# Surrogate-model predictions for materials that may not exist

formula, space group, functional, effective mass of the hole polaron [mₑ]
Ba₅Se₄O, "P2, #3", ML-r²SCAN+rVV10 and r²SCAN, 2.54
Ga₄Cu₇Ge₈Au₇Se₂₈, "C2, #5", ML-r²SCAN+rVV10 and r²SCAN, 0.76